These calculated values have been blurred a little, so none is exact

F on O's site next to N on O's site in monoclinic ZrO2 (space group P21/c) was studied in approximate hybrid DFT (HSE06) (remark: F_O–N_O(+5) may not be converged), where its (5+/3+) level relative to the valence band maximum equals 1.75 eV.
The titanium–zirconium complex (Ti_Al–Zr_Al) in α-Al₂O₃ (space group R3̄c) was studied in approximate hybrid DFT (HSE06), where its (−/2−) level relative to the valence band maximum equals 7.87 eV.
The nitrogen–scandium complex (N_O–Sc_Hf) in ordered Hf₀.₅Zr₀.₅O₂ (space group Pc) (an ordered alloy) was studied in approximate hybrid DFT (HSE06), where its (3+/2+) level relative to the valence band maximum equals 1.24 eV.
Within approximate hybrid DFT (HSE06), C on O's site next to Sr on Hf's site in monoclinic HfO2 (space group P21/c) (remark: C_O–Sr_Hf(+4) may not be converged) is found to have a (4+/2+) level relative to the valence band maximum of 2.55 eV.